These calculated values have been blurred a little, so none is exact

Within approximate HSE06, Hf on Ga's site next to Li on Ga's site in β-Ga2O3 is found to have a distance of the +1/0 level below the conduction band of 3.3 eV.